Estimated by a model fitted to DFT

estimated r²SCAN+rVV10 gives P6₂22 NbSi₂ (0001)/R3̄c Al₂O₃ (0001) (remark: this method failed a lab check: work of separation) a work of separation of 1.57 J/m².

estimated r²SCAN+rVV10 predicts that Ama2 Sr₂GeSe₄ (010)/P4₂/nmc ZrO₂ (100) has a work of separation of 0.78 J/m².